# Predictions of a model fitted to DFT for materials that may not exist

Calculations on an O monovacancy in BaSi₂B₂O₈ (space group P3̄) (under the most favorable growth conditions for the defect) with ML-r2SCAN with HSE06 band edges (remark: further charges may be stable) yield a defect formation energy with EF halfway between the VBM and CBM of 1.8 eV.